Q: What does ML-r2SCAN+rVV10 with HSE06 band edges give for BiOI monolayer contacted by Ti (10-10) (remark: this method failed a lab check)?
A: The barrier height Φ_Bn is -0.65 eV.

Q: What does ML-r2SCAN+rVV10 with HSE06 band edges give for GaTe monolayer contacted by ZrTe2 (remark: this method failed a lab check)?
A: The barrier height Φ_Bn is 1.38 eV.

Task: estimate the ML-r2SCAN+rVV10 with HSE06 band edges result for GaSe monolayer contacted by RuAl (110) (remark: this method failed a lab check).
Answer: barrier height Φ_Bn 1.00 eV

Q: What does ML-r2SCAN+rVV10 with HSE06 band edges give for HfS2 monolayer contacted by HfSiS (remark: this method failed a lab check)?
A: The barrier height Φ_Bn is 0.25 eV.

Q: What does ML-r2SCAN+rVV10 with HSE06 band edges give for monolayer ZrNCl on ZrSiTe (remark: this method failed a lab check)?
A: The barrier height Φ_Bn is 0.34 eV.

Q: What does ML-r2SCAN+rVV10 with HSE06 band edges give for MoTe2 monolayer contacted by Re (0001) (remark: this method failed a lab check)?
A: The barrier height Φ_Bn is 0.60 eV.

Task: estimate the ML-r2SCAN+rVV10 with HSE06 band edges result for GaS monolayer contacted by AuIn2 (111) (remark: this method failed a lab check).
Answer: barrier height Φ_Bn 0.60 eV

Q: What does ML-r2SCAN+rVV10 with HSE06 band edges give for Sb2Te3 monolayer contacted by Rh (110) (remark: this method failed a lab check)?
A: The barrier height Φ_Bn is -0.08 eV.

Q: What does ML-r2SCAN+rVV10 with HSE06 band edges give for SnSe2 monolayer contacted by In (001) (remark: this method failed a lab check)?
A: The barrier height Φ_Bn is 0.05 eV.

Task: estimate the ML-r2SCAN+rVV10 with HSE06 band edges result for BiOBr monolayer contacted by In (001) (remark: this method failed a lab check).
Answer: barrier height Φ_Bn -0.38 eV

Task: estimate the ML-r2SCAN+rVV10 with HSE06 band edges result for monolayer ZrS3 on ZrC(100) (remark: this method failed a lab check).
Answer: barrier height Φ_Bn 0.02 eV

Task: estimate the ML-r2SCAN+rVV10 with HSE06 band edges result for SnO monolayer contacted by TaN (100) (remark: this method failed a lab check).
Answer: barrier height Φ_Bn 1.52 eV